{"compound": "XeCO3Au", "space_group": "P2_1/c, monoclinic", "method": "ML-r2SCAN+rVV10", "predicted V(∂Eg^dir/∂V) [eV]": 0.7}
{"compound": "Li9NTe3", "space_group": "Pm-3m", "system": "at 300 K", "method": "ML-r2SCAN meta-GGA", "lattice thermal conductivity including grain-boundary scattering (100 nm grains) [W/(m K)]": 1.8}
{"compound": "Ba3Ga3Sb2Pd13Pt", "space_group": "P4/mmm, tetragonal", "method": "ML-r2SCAN meta-GGA", "average interband contribution to Im(ε) in the 800–2500 nm range": 33}
{"compound": "Ta3MoSe2S6", "space_group": "Imm2, orthorhombic", "method": "ML-r2SCAN+rVV10", "largest intraband plasma frequency [eV]": 2.3}
{"compound": "Pd4CoSb2", "space_group": "I4/mcm", "method": "ML-r2SCAN meta-GGA", "energetic preference for ferromagnetism over the lowest-lying alternative ordering [meV per magnetic atom]": -12}
{"compound": "Al2BP3O12", "space_group": "P6_3/m, hexagonal", "system": "B self-interstitial (B_i), in the growth that favours it most", "method": "ML-r2SCAN with HSE06 band edges", "remark": "further charges may be stable", "defect formation energy ΔHD,q (q = +2, EF = EV) [eV]": -1.4}
{"compound": "YIn3 contact to gallium arsenide (110)", "method": "ML-r2SCAN with HSE06 band edges", "remark": "this method failed a lab check", "p-SBH [eV]": 0.7}
{"compound": "ordered Zn0.5Cd0.5S", "space_group": "Pna2_1, orthorhombic", "system": "S on the Zn site (SZn), in the growth that favours it most", "method": "ML-r2SCAN+rVV10 with HSE06 band edges", "remark": "further charges may be stable", "defect formation energy ΔHD,q (q = 0, EF = EV) [eV]": 2.2}
{"compound": "K3CrN3", "space_group": "Cc, monoclinic", "method": "ML-r2SCAN meta-GGA", "hydrostatic bulk modulus [GPa]": 43}
{"compound": "Ti4Ag2AsIr2Pt", "space_group": "Amm2", "method": "ML-r2SCAN meta-GGA", "stiffness matrix element C44 [GPa]": 53}
{"compound": "Zn5CuGe3", "space_group": "P6_3/mcm, hexagonal", "method": "ML-r2SCAN meta-GGA", "real part of the dielectric constant at a wavelength of 633 nm": -15}
{"compound": "Rb6Ba3W2Au3O15", "space_group": "P-1, triclinic", "method": "ML-r2SCAN shifted to the HSE06 gap", "Abbe number Vd": 14}